Crystal	Space group	System	Method	Remark	Result
Ra₂Th₄H₁₃ (0 3 1)	Pmmm, orthorhombic	-	ML-DFT-r2SCAN	-	surface energy γ 0.7 J/m2
Li₂B₂₄C	P-4n2, tetragonal	B vacancy (V_B)	ML-r2SCAN with HSE06 band edges	further charges may be stable	(−/0) level relative to the valence band maximum 0.9 eV
K₀.₅Ag₀.₅NbO₃/YAl₀.₅Sc₀.₅O₃ heterojunction, (001) orientation, at the in-plane lattice constant of La₀.₅Y₀.₅ScO₃	-	-	an ML model of a dielectric-dependent hybrid+SOC	this method failed a lab check	valence band lineup (first layer measured from the second layer) 0.5 eV
HoAg₂Zn₃ (30-31)	P6/mmm, hexagonal	-	ML-DFT-r2SCAN	-	work function 3.9 eV
SrAl₃Zn₂Ag₆	Fm-3m, cubic	-	ML-DFT-r2SCAN	-	r2SCAN plasma frequency 5.3 eV
Al₂Zn₆Ga₂Cu	P4/mmm, tetragonal	-	ML-DFT-r2SCAN	-	incompressibility 84 GPa
AlGaN₂ (000-1) covered by CrP₂	-	-	ML-r2SCAN with HSE06 band edges	this method failed a lab check	electron barrier height 1.5 eV
non-crystalline Co₄₈Ni₃₆B₁₆	-	-	ML-DFT-r2SCAN	a learned potential made the glass; the modulus is about 15% above a fully relaxed glass's	Young's modulus E 149 GPa
film of NbP (001) on Pb₃Ti₂O₇ (001) (I4/mmm)	-	-	ML-r2SCAN+rVV10	this method failed a lab check	work per unit area to separate the interface into two free surfaces 2.4 J/m2
Pt3Sn(111) on Al2O3(11−20) (corundum structure)	-	-	ML-r2SCAN+rVV10 with HSE06 band edges	-	electron barrier height 3.7 eV
crystalline TiN on amorphous HfSiO4	-	-	ML-DFT-r2SCAN	a learned potential made the glass; this method failed a lab check	effective work function 3.9 eV
W₄MnSi₂	Cmmm, orthorhombic	-	ML-r2SCAN, quasi-harmonic to first order	-	direction-averaged linear expansion coefficient αL(300 K) computed with the r2SCAN functional 6 10⁻⁶/K
La₄YIn	P2₁/m, monoclinic	-	ML-DFT-r2SCAN	-	rigidity modulus 17 GPa
La(001) on Sn-ended Ti2SnC(0001) (211 MAX structure)	-	-	ML-r2SCAN+rVV10	this method failed a lab check	reversible work per unit area to separate the interface into two free surfaces 2.6 J/m2
K4B6Sb11	F23	-	ML-DFT-HSE06	-	estimated band gap Eg 1.1 eV
Y2AlMoO6	P21/c	(001) surface, from the bulk band edges	ML-r2SCAN+U	-	E_vac − E_VBM 3.8 eV
Mg₃In₂MoO₉	Cmcm, orthorhombic	-	ML-DFT-HSE06	-	E_form -2.1 eV/atom
Sr₀.₅Pb₀.₅SnO₃/BaZr₀.₂₅Ti₀.₇₅O₃ heterojunction, (001) orientation, at the in-plane lattice constant of PrScO₃	-	-	an ML model of a dielectric-dependent hybrid+SOC	this method failed a lab check	conduction band lineup (second layer measured from the first layer) -0.4 eV
film of AgAlTe₂ (101) on hexagonal CdSe (10-10)	-	-	ML-r2SCAN+rVV10	this method failed a lab check	work per unit area to separate the interface into two free surfaces 0.5 J/m2
Pd₂InTi	P4/mmm, tetragonal	-	ML-r2SCAN, from the Fermi surface	-	average plasma frequency 4.3 eV
Al₀.₅₉Lu₀.₄₁O₁.₅ glass	-	-	ML-r2SCAN with HSE06's shift	a learned potential made the glass; this method failed a lab check	estimated Tauc gap 5.5 eV
GaN (10-10) covered by ScGa₂	-	-	ML-r2SCAN with HSE06 band edges	this method failed a lab check	electron barrier height 0.8 eV
Na₂MnSiS₄	P2/m, monoclinic	-	ML-DFT-HSE06	-	estimated band gap Eg 1.3 eV
Al0.8125Ga0.1875As0.9375Sb0.0625/In0.3125Al0.5Ga0.1875P on Ge(110)	-	-	ML-HSE06+SOC	this method failed a lab check	valence band lineup (first layer measured from the second layer) 0.4 eV